GaTiSn (space group I4/mmm)
functional: ML-r²SCAN
G-modulus: 54 GPa

BaMg2As2 (space group P-3m1), Y on Mg's site
functional: ML-HSE06
remark: further charges may be stable
(+/0) defect level above the top of the valence band: 1.67 eV

CaAl2SiS6 (space group P1)
functional: ML-r²SCAN
high-frequency relative permittivity: 4.55

InAs(110) with a TiW(100) [bcc (100)] overlayer
functional: ML-r2SCAN+rVV10 with HSE06 band edges
remark: this method failed a lab check
Schottky barrier height for electrons: -0.29 eV

Sc6Cu3Si3Ni2Ge4 (space group R-3m)
functional: ML-r²SCAN
G-modulus: 77 GPa

tetragonal ZrO2(001) with a Nb3Te4(10-10) overlayer
functional: ML-r2SCAN+rVV10 with HSE06 band edges
remark: this method failed a lab check
Schottky barrier height for electrons: 0.91 eV

Al0.75Ga0.25As0.5P0.5/GaSb0.1875As0.8125 heterojunction, pseudomorphic on AlAs0.6875P0.3125(001)
functional: ML-HSE06 with spin–orbit coupling
remark: this method failed a lab check
valence-band edge of Al0.75Ga0.25As0.5P0.5 above that of GaAs0.8125Sb0.1875: -1.01 eV

Ba5MgSe6 (space group C2/m)
functional: ML-r2SCAN+rVV10
effective mass of holes: 1.08 m_0

amorphous (ZrO2)0.53(HfO2)0.31(SiO2)0.16
functional: ML-r2SCAN with HSE06's shift
remark: a learned potential made the glass; this method failed a lab check
predicted Tauc optical gap: 5.29 eV

In0.3125Al0.375Ga0.3125Sb/Cd0.9375Hg0.0625Se heterojunction, pseudomorphic on GaSb(001)
functional: ML-HSE06 with spin–orbit coupling
remark: this method failed a lab check
valence-band edge of In0.3125Al0.375Ga0.3125Sb above that of Hg0.0625Cd0.9375Se: 1.34 eV

ZrMn3NbO8 (space group P4mm)
functional: ML-r2SCAN+U
bulk modulus K: 152 GPa

Ti2MgRu4 (space group R-3m)
functional: ML-r²SCAN
remark: without LO-TO splitting
ω_max(Γ): 316 1/cm

GeCr2 (space group Fd-3m)
functional: ML-PBEsol with spin–orbit coupling
electron-phonon resistivity at 300 K: 94 μΩ-cm

InAs/Ga0.875Al0.125As heterojunction, pseudomorphic on InP(001)
functional: ML-HSE06 with spin–orbit coupling
remark: this method failed a lab check
valence-band edge of InAs above that of Al0.125Ga0.875As: 0.05 eV

amorphous (GeO2)0.65(SrO)0.25(SiO2)0.1
functional: ML-r2SCAN+rVV10
remark: a learned potential made the glass
density: 4.13 g/cm³

WNi15Al24 (space group P3m1)
functional: ML-r²SCAN
predicted band gap: 0.00 eV